Estimates for ideal, clean interfaces

Within surrogate r²SCAN+rVV10, C2/m TaSb2(10-1) on R-3m LaCuO2(01-12) (remark: this method failed a lab check: work of separation) is found to have an ideal work of separation of 0.62 J/m². Within surrogate r²SCAN+rVV10, P63/mmc Be(10-10) grown on Pnma NiGe(001) is found to have an ideal work of separation of 2.41 J/m². Within surrogate r²SCAN+rVV10, R-3 CaSnO3(01-12) on R-3m NaRhO2(0001) is found to have an ideal work of separation of 0.91 J/m². Within surrogate r²SCAN+rVV10, Pnma Ba3GeO(010) grown on I41/a CaZnF4(001) is found to have an ideal work of separation of 1.03 J/m². Pca21 ZrO2(100) on C2/c BiVO4(010) was studied in surrogate r²SCAN+rVV10, where its ideal work of separation equals 2.23 J/m². Within surrogate r²SCAN+rVV10, R-3m Sb(0001) grown on Fddd TiSi2(111) is found to have an ideal work of separation of 0.75 J/m². Within surrogate r²SCAN+rVV10, Fm-3m TaN(100) grown on Pnma CoB(001) is found to have an ideal work of separation of 3.68 J/m². Fm-3m Al(100) grown on I41/amd ScPO4(110) was studied in surrogate r²SCAN+rVV10 (remark: this method failed a lab check: work of separation), where its ideal work of separation equals 0.55 J/m². Within surrogate r²SCAN+rVV10, F-43m ScNiSb(110) grown on Pnma NaMgF3(001) is found to have an ideal work of separation of 0.73 J/m². Within surrogate r²SCAN+rVV10, Pnnm Pd2B(101) on F-43m CuBr(110) (remark: this method failed a lab check: work of separation) is found to have an ideal work of separation of 0.99 J/m². Pm-3m Ti3AlC(110) grown on R-3m KLaTe2(01-12) was studied in surrogate r²SCAN+rVV10 (remark: this method failed a lab check: work of separation), where its ideal work of separation equals 1.47 J/m². P-3m1 SnSe2(0001) grown on I-42d MgGeP2(110) was studied in surrogate r²SCAN+rVV10, where its ideal work of separation equals 0.26 J/m². Within surrogate r²SCAN+rVV10, P63mc Ru7B3(10-10) grown on R-3m Y2C(10-14) is found to have an ideal work of separation of 3.82 J/m². P63/mcm Ti5Si3(10-11) grown on P6/mmm LaCu2(10-10) was studied in surrogate r²SCAN+rVV10, where its ideal work of separation equals 3.43 J/m². Within surrogate r²SCAN+rVV10, P6/mmm BaAg5(0001) grown on P4/mbm YB4(110) is found to have an ideal work of separation of 2.47 J/m². Within surrogate r²SCAN+rVV10, R-3m Bi(01-15) grown on I4/mcm W5Si3(110) is found to have an ideal work of separation of 2.15 J/m². Pmmn Cu3Ge(001) grown on I41/amd Sn(100) was studied in surrogate r²SCAN+rVV10, where its ideal work of separation equals 1.56 J/m². Pmn21 WTe2(001) grown on I4/mmm Ba2SnO4(001) was studied in surrogate r²SCAN+rVV10 (remark: this method failed a lab check: work of separation), where its ideal work of separation equals 0.37 J/m². Within surrogate r²SCAN+rVV10, P-62m Pd2Si(10-10) grown on Pnma Ni3B(001) is found to have an ideal work of separation of 3.84 J/m². Pm-3m BaSnO3(110) on I-42d CuAlTe2(001) was studied in surrogate r²SCAN+rVV10, where its ideal work of separation equals 1.53 J/m². Within surrogate r²SCAN+rVV10, I4/mcm Hf2Si(101) on C2/c Pd5B2(100) is found to have an ideal work of separation of 4.27 J/m². Within surrogate r²SCAN+rVV10, I222 Ag2BaSnSe4(001) grown on Fd-3m Ca2Ta2O7(100) is found to have an ideal work of separation of 1.01 J/m². P42/nmc Nb4O5(100) on Pa-3 PdAs2(110) was studied in surrogate r²SCAN+rVV10, where its ideal work of separation equals 2.73 J/m². R-3m PdCoO2(01-12) grown on I-42d CdGeAs2(100) was studied in surrogate r²SCAN+rVV10 (remark: this method failed a lab check: work of separation), where its ideal work of separation equals 1.17 J/m². Within surrogate r²SCAN+rVV10, R-3m LaSb5O12(10-14) on I4/mcm Ba3SiO5(112) is found to have an ideal work of separation of 0.92 J/m². Fm-3m Rb2O(111) on Pnma MoO3(100) was studied in surrogate r²SCAN+rVV10, where its ideal work of separation equals 0.9 J/m². Im-3m Cr(110) grown on R-3m HgIn(11-20) was studied in surrogate r²SCAN+rVV10, where its ideal work of separation equals 2.31 J/m². P-6m2 LiPd(10-10) grown on P4/mmm MnAl(001) was studied in surrogate r²SCAN+rVV10, where its ideal work of separation equals 3.69 J/m². Within surrogate r²SCAN+rVV10, P21/c MoO2(100) grown on Pm-3m SrHg(111) is found to have an ideal work of separation of 1.54 J/m². R-3m NaLuS2(10-14) on Pm-3m CsPbCl3(110) was studied in surrogate r²SCAN+rVV10, where its ideal work of separation equals 0.41 J/m². Within surrogate r²SCAN+rVV10, Os(0001) on WSi2(110) (molybdenum disilicide structure) (remark: this method has passed no lab check, and failed one on pairs that react) is found to have an ideal work of separation of 4.88 J/m². Pbcn V2C(110) grown on Pnma ScAlO3(001) was studied in surrogate r²SCAN+rVV10 (remark: this method failed a lab check: work of separation), where its ideal work of separation equals 2.6 J/m².